Surrogate-model predictions

{"compound": "wurtzite aluminum nitride", "system": "interstitial phosphorus diffusion, q=+1", "method": "ML-estimated r2SCAN meta-GGA", "migration barrier [eV]": 1.21}
{"compound": "bixbyite yttrium oxide", "system": "interstitial cobalt diffusion, q=0", "method": "estimated HSE06 hybrid DFT", "migration barrier [eV]": 0.72}
{"compound": "AlAs", "space_group": "F-43m", "system": "B migration by the interstitial mechanism, zinc-blende, charge +3", "method": "ML-HSE06 hybrid DFT", "migration barrier [eV]": 0.88}
{"compound": "diamond-cubic carbon", "system": "diffusion of the O_C-V_C complex, q=0", "method": "estimated r2SCAN meta-GGA", "migration barrier [eV]": 6.55}
{"compound": "bulk 2H-tungsten diselenide", "system": "interstitial niobium diffusion, q=+2", "method": "surrogate r2SCAN meta-GGA", "migration barrier [eV]": 1.75}